ML estimates for materials that may not exist (not calculations):

ML-r2SCAN+U shifted to the HSE06 gap run on rhombohedral La2CoWO6 in R-3, rhombohedral finished: Abbe coefficient = 12.5
ML-r²SCAN run on hexagonal ScMn6Si6 in P6/mmm, hexagonal finished: DFT+SOC formation energy = -0.43 eV per atom
ML-r2SCAN+rVV10 with HSE06 band edges run on film of P2/c zinc tungstate (010) on F-43m zinc sulfide (110) finished: conduction-band offset (film minus the substrate) = -0.94 eV
ML-r²SCAN run on LaPdGa2 in P4/nmm finished: lowest plasmon energy ħω_pl = 12.8 eV
ML-r2SCAN+U run on cubic WKCrO5 in Fd-3m, cubic finished: estimated derivative of the smallest direct gap with respect to ln V = 1.85 eV
ML-r2SCAN+U shifted to the HSE06 gap run on rhombohedral Cs3CaFe2O6 in R3c, rhombohedral finished: absorption coefficient at 589 nm from direct transitions = 0.0 per μm
ML-r²SCAN run on triclinic Pr3O2I5 in P1, triclinic, at 300 K finished: c-axis lattice thermal conductivity = 0.78 W m⁻¹ K⁻¹
ML-r²SCAN run on orthorhombic SbVMo6 in Cmmm, orthorhombic finished: DFT+SOC formation energy = 0.02 eV per atom